Estimated by a model fitted to DFT

With estimated HSE, we obtain for Ag on Zn's site next to B on Zn's site in wurtzite ZnO (P63mc) (remark: shallow levels aren't counted) a donor level (0/+1) above E_v of 0.84 eV.
Calculations on titanium interstitial migration in β-Si3N4 (charge state +3) with surrogate r²SCAN yield a migration barrier of 0.75 eV.
With surrogate HSE, we obtain for the H_i–O_i center in 2H-WS2 a complex binding energy (H_i• + O_i× -> (H_i-O_i)•, energy cost of separating the pair) of 0.61 eV.
Calculations on Ga migration by the vacancy mechanism in ZrO2 (P42/nmc) (tetragonal, on Zr's site, paired with a vacancy of Zr, charge -5) with ML-r²SCAN yield a migration barrier of 2.56 eV.